Machine-learning estimates for materials that may not exist (not calculations):

Q: What does ML-r2SCAN give for Nb6Mo5Co (space group Immm, #71)?
A: The average linear thermal expansion coefficient at 300 K is 6 ppm/°C.